ML-r2SCAN meta-GGA gives Sc6As2PTe3 [C2/m, #12] an estimated band-gap energy of 0.00 eV.